Surrogate-model predictions

| formula | functional | remark | work of separation [J/m^2] |
|---|---|---|---|
| Im-3m Fe(110) on Fm-3m Rb2PbCl6(110) | surrogate r²SCAN+rVV10 | this method failed a lab check: work of separation | 1.6 |
| Cu<sub>15</sub>Si<sub>4</sub> (110) (I-43d)/PrHg (110) (Pm-3m) interface | surrogate r²SCAN+rVV10 | - | 2.44 |
| Ti (0001) (P6<sub>3</sub>/mmc)/SrSn (001) (Cmcm) interface | surrogate r²SCAN+rVV10 | - | 1.95 |
| BaAg<sub>2</sub> (011) (Imma)/TlAgTe (101) (Pnma) interface | surrogate r²SCAN+rVV10 | this method failed a lab check: work of separation | 1.11 |
| P-3m1 Co2AlSi2(11-20) on I41/amd YSi2(103) | surrogate r²SCAN+rVV10 | - | 2.2 |
| CoAl (100) (Pm-3m)/GdInO<sub>3</sub> (10-10) (P6<sub>3</sub>cm) interface | surrogate r²SCAN+rVV10 | this method failed a lab check: work of separation | 2.74 |
| La (111) (Fm-3m)/InGaN<sub>2</sub> (010) (Pmc2<sub>1</sub>) [wurtzite (10-10)] interface | surrogate r²SCAN+rVV10 | this method failed a lab check: work of separation | 3.08 |
| Ni<sub>2</sub>In<sub>3</sub> (01-11) (P-3m1)/RuO<sub>2</sub> (110) (P4<sub>2</sub>/mnm) interface | surrogate r²SCAN+rVV10 | - | 1.85 |
| BaF<sub>2</sub> (111) (Fm-3m)/Zr<sub>2</sub>N<sub>2</sub>S (0001) (P6<sub>3</sub>/mmc) interface | surrogate r²SCAN+rVV10 | - | 0.55 |
| NdMg<sub>2</sub> (111) (Fd-3m)/LaRh<sub>2</sub> (111) (Fd-3m) interface | surrogate r²SCAN+rVV10 | - | 2.51 |
| K (100) (Im-3m)/Ti<sub>2</sub>O (01-11) (P-3m1) interface | surrogate r²SCAN+rVV10 | - | 0.58 |
| ErSb (100) (Fm-3m)/TiC (100) (Fm-3m) interface | surrogate r²SCAN+rVV10 | - | 1.64 |